Estimates for ideal, clean interfaces

compound; method; remark; W_sep [J/m²]
Fd-3m ZrW2(110) on a R3c BiAlO3(11-20) substrate; ML-r²SCAN+rVV10; this method failed a lab check: work of separation; 4.41
CoAl(110) on Ca-ended CaZrO3(010) (orthorhombic perovskite structure); ML-r²SCAN+rVV10; this method failed a lab check: a work of adhesion's change between two substrates; 1.01